At the ML-r2SCAN+rVV10 level, Rb2LaBiTe4 in P2/m, No. 10 shows an estimated direct gap E_g,dir with spin-orbit coupling included of 1.3 eV. According to ML-r2SCAN meta-GGA, Hf7VSi4 in Fm-3m, No. 225 has an abs(P(E_F)) of 1 %. According to ML-r2SCAN+rVV10, Ca2NiSe3 in P-3m1, No. 164 (at 300 K) has a wave-like tunneling share of κ_L in percent of 5. At the ML-r2SCAN meta-GGA level, Nb4V4Zn in P-3m1 shows a D_calc of 7.6 g cm⁻³. At the ML-r2SCAN+U level, VP2O7 in I212121 shows a Young's modulus E of 94 GPa. At the ML-r2SCAN+rVV10 with HSE06 band edges level, tetragonal CuGaS2(110)/cubic KBr(100) shows a conduction-band offset (CuGaS2 minus KBr) of -1.6 eV. According to ML-r2SCAN meta-GGA, Sc3TiC2S2 in P3m1 has an ε_2 at 633 nm of 11. According to ML-r2SCAN meta-GGA, Ba2Np2O7 in P21/m, No. 11 has a maximum ω_LO(Γ) of 728 cm-1.